Ag16Ga8AlB7O32 [I-4]; ML-r²SCAN; me*: 0.4 m_e
CsI₆In₂KTl₂ [P1, triclinic]; ML-r²SCAN+rVV10; me*: 0.6 m_e
CdClO₃V [Pnma, orthorhombic]; ML-r²SCAN; me*: 7 m_e
Hf₂O₉V₄ [P3̄c1, trigonal]; ML-r²SCAN+U; me*: 11 m_e
CaLa₂O₆V [R3̄, rhombohedral]; ML-r²SCAN+U; me*: 5 m_e
Ag₂AsBiRb₄ [Amm2, orthorhombic]; ML-r²SCAN+rVV10; me*: 0.3 m_e
Li3MnH7 [Cm]; ML-r²SCAN; me*: 1.8 m_e
BaBrH₃Mg [Pnma, orthorhombic]; ML-r²SCAN+rVV10; me*: 0.8 m_e
AgS₂Sc [P2₁/m, monoclinic]; ML-r²SCAN+rVV10; me*: 0.8 m_e
Bi₂Nb₂O₁₂PbSrTi [I4mm, tetragonal]; ML-r²SCAN+rVV10; me*: 0.5 m_e
GaKO₆Ti₂ [C2/c, monoclinic]; ML-r²SCAN+U; me*: 6 m_e
H₇Li₃Ru [P4₂/mnm, tetragonal]; ML-r²SCAN; me*: 0.8 m_e
Ge₂NiS₁₄Y₆ [P3, trigonal]; ML-r²SCAN; me*: 7 m_e
IrPSe [Pca2₁, orthorhombic]; ML-r²SCAN; me*: 0.5 m_e
AcCeK₂Se₄ [I2₁3, cubic]; ML-r²SCAN+rVV10; me*: 27 m_e
C10H12N4O2SMg [P-1]; ML-r²SCAN+rVV10; me*: 6 m_e
Br₄K₂NaTl [P2, monoclinic]; ML-r²SCAN+rVV10; me*: 0.7 m_e
C₁₀H₁₄Cu₂Cl₂Te₄Se₂ [P2₁/c, monoclinic]; ML-r²SCAN+rVV10; me*: 2.3 m_e
Ba₃O₅SSc₂ [P4/mmm, tetragonal]; ML-r²SCAN; me*: 0.7 m_e
CsGaSe3 [R-3]; ML-r²SCAN+rVV10; me*: 1.1 m_e
CeNa₂Pb₃Se₆ [C2/m, monoclinic]; ML-r²SCAN+rVV10; me*: 33 m_e
As₂ClIS₄Sr₈ [Pbam, orthorhombic]; ML-r²SCAN+rVV10; me*: 0.4 m_e
Fe2SbAsO6 [I41/acd]; ML-r²SCAN+U; me*: 0.6 m_e
KZnCl3 [P63/mmc]; ML-r²SCAN+U; me*: 0.4 m_e